amorphous Ge41Se59 by an ML model of a learned potential → mass density 4.43 g/cc
(La$_{2}$O$_{3}$)$_{0.45}$(SiO$_{2}$)$_{0.45}$(Al$_{2}$O$_{3}$)$_{0.101}$ glass by an ML model of a learned potential → mass density 4.96 g/cc
(SiO$_{2}$)$_{0.728}$(SrO)$_{0.185}$(Al$_{2}$O$_{3}$)$_{0.087}$ glass by an ML model of a learned potential → mass density 2.70 g/cc
Ge$_{9}$Sb$_{45}$Te$_{12}$Se$_{34}$ glass (at.%) by an ML model of a learned potential → mass density 5.47 g/cc
(La$_{2}$O$_{3}$)$_{0.487}$(Al$_{2}$O$_{3}$)$_{0.193}$(SiO$_{2}$)$_{0.319}$ glass by an ML model of a learned potential → mass density 4.99 g/cc
Ge$_{58}$Sb$_{6}$Te$_{36}$ glass (at.%) by an ML model of a learned potential → mass density 5.29 g/cc
(SiO$_{2}$)$_{0.765}$(La$_{2}$O$_{3}$)$_{0.136}$(Al$_{2}$O$_{3}$)$_{0.099}$ glass by an ML model of a learned potential → mass density 3.26 g/cc
(SiO$_{2}$)$_{0.93}$(MgO)$_{0.05}$(SrO)$_{0.02}$ glass by an ML model of a learned potential → mass density 2.25 g/cc
Si$_{20}$As$_{40}$Te$_{23}$Se$_{17}$ glass (at.%) by an ML model of a learned potential → mass density 4.18 g/cc
amorphous Te36Sb18Se46 by an ML model of a learned potential → mass density 5.31 g/cc
amorphous Ga18Te82 by an ML model of a learned potential → mass density 5.52 g/cc
Ga$_{18}$As$_{24}$Te$_{21}$Se$_{37}$ glass (at.%) by an ML model of a learned potential → mass density 4.81 g/cc
As$_{33}$Se$_{67}$ glass (at.%) by an ML model of a learned potential → mass density 4.23 g/cc
amorphous Te23Si24As53 by an ML model of a learned potential → mass density 4.32 g/cc
Ga$_{4}$Ge$_{16}$Sb$_{5}$Te$_{75}$ glass (at.%) by an ML model of a learned potential → mass density 5.49 g/cc
amorphous Si54Ta31Ti9Al6 oxide by an ML model of a learned potential → mass density 3.76 g/cc
(GeO$_{2}$)$_{0.974}$(Ta$_{2}$O$_{5}$)$_{0.026}$ glass by an ML model of a learned potential → mass density 3.34 g/cc
Ge$_{2}$As$_{16}$Te$_{23}$Se$_{59}$ glass (at.%) by an ML model of a learned potential → mass density 4.62 g/cc
Ga$_{9}$Si$_{23}$Te$_{25}$S$_{43}$ glass (at.%) by an ML model of a learned potential → mass density 2.98 g/cc
Si$_{0.87}$Ti$_{0.13}$O$_{1.85}$N$_{0.1}$ glass by an ML model of a learned potential → mass density 2.31 g/cc
Si$_{0.73}$Sc$_{0.27}$O$_{1.31}$N$_{0.37}$ glass by an ML model of a learned potential → mass density 2.78 g/cc
Sb$_{11}$Se$_{79}$S$_{10}$ glass (at.%) by an ML model of a learned potential → mass density 4.23 g/cc
Si$_{0.49}$Y$_{0.28}$Ta$_{0.23}$O$_{1.44}$N$_{0.36}$ glass by an ML model of a learned potential → mass density 4.72 g/cc
amorphous Si45Sr35La20 oxynitride with 40% N by an ML model of a learned potential → mass density 4.27 g/cc
As$_{28}$Se$_{72}$ glass (at.%) by an ML model of a learned potential → mass density 4.21 g/cc
amorphous Mg52Si25Ta23 oxide by an ML model of a learned potential → mass density 4.40 g/cc
Ga$_{29}$Si$_{26}$Se$_{45}$ glass (at.%) by an ML model of a learned potential → mass density 4.06 g/cc
amorphous Si64Th31Ti5 oxynitride with 40% N by an ML model of a learned potential → mass density 4.18 g/cc
amorphous Ge oxynitride with 20% N by an ML model of a learned potential → mass density 3.60 g/cc
(SrO)$_{0.48}$(SiO$_{2}$)$_{0.402}$(Al$_{2}$O$_{3}$)$_{0.117}$ glass by an ML model of a learned potential → mass density 3.46 g/cc
amorphous Sb12Si25Te37Se26 by an ML model of a learned potential → mass density 4.22 g/cc
(Al$_{2}$O$_{3}$)$_{0.385}$(SiO$_{2}$)$_{0.519}$(Y$_{2}$O$_{3}$)$_{0.096}$ glass by an ML model of a learned potential → mass density 2.97 g/cc